Estimated by a model fitted to DFT

formula & theory & work of separation [J/m²] \\
\hline
hexagonal YCu$_{5}$(0001)/tetragonal ZrS(001) & ML-r2SCAN+rVV10 & 1.6 \\